Estimates for ideal, clean interfaces

formula	theory	remark	work of separation (WoS) [J/m2]
CrB-type nickel monoboride (111)/orthorhombic TaNi3(010)	ML-r2SCAN+rVV10	-	4.51
orthorhombic palladium monogermanide (101)/orthorhombic barium hydride (011)	ML-r2SCAN+rVV10	this method failed a lab check: work of separation	1.32
trigonal titanium ditelluride (0001)/rutile iridium oxide (100)	ML-r2SCAN+rVV10	-	0.55
orthorhombic palladium monosilicide (111)/rutile ruthenium dioxide (110)	ML-r2SCAN+rVV10	-	2.66
rhombohedral bismuth ferrite (11-20)/cubic gallium phosphide (110)	ML-r2SCAN+rVV10	-	1.57
β-FeSi2(010)/rock-salt potassium hydride (100)	ML-r2SCAN+rVV10	-	0.96
Pmmn TaNi3(010) on R-3m Pt2Te3(0001)	ML-r2SCAN+rVV10	-	2.24
Fm-3m ScSb(100) on Im-3m Ta(111)	ML-r2SCAN+rVV10	-	2.33
cubic ZrRh3(100)/α-W(110)	ML-r2SCAN+rVV10	-	5.57
tetragonal copper dialuminide (101)/rhombohedral Ba3As2O8(01-12)	ML-r2SCAN+rVV10	this method failed a lab check: work of separation	1.1
I4/mmm Gd2BiO2(001) on C2/m Ni3Sn4(001)	ML-r2SCAN+rVV10	-	2.21
cubic BaMoO3(100)/cubic copper(I) chloride (110)	ML-r2SCAN+rVV10	this method failed a lab check: work of separation	0.84